This document contains no calculations or measurements, only machine-learned estimates of what each named method would give. Some random noise has been added.

ML-predicted hybrid DFT (HSE06) puts the binding energy (positive if they attract) (between neutral defects) for a F substitutional on Ge adjacent to a P substitutional on Si in zinc-blende SiGe (ordered alloy structure) at 1.61 eV.
We report the ML-predicted hybrid DFT (HSE06) pair binding energy (neutral pair from neutral constituents, > 0 is attractive) for a complex of the carbon interstitial and the vanadium interstitial in Si as about 1.8 eV.
Our ML-predicted hybrid DFT (HSE06) estimate of the pair binding energy (positive means attraction) for neutral pair from neutral constituents for a pair made of Ti on a lattice site and In on a lattice site (TiSi–InSi) in Si-I is 0.01 eV.
Within ML-predicted hybrid DFT (HSE06), the binding energy (positive if they attract) (between neutral defects) for interstitial niobium adjacent to chromium on a lattice site (Nbᵢ–Cr_Si) in Si comes to 3.0 eV.
The ML-predicted hybrid DFT (HSE06) result for the E_b (neutral pair from neutral constituents, > 0 is attractive) of Mn on Si's site next to interstitial H in diamond cubic Si (Fd-3m) is about 2.47 eV.
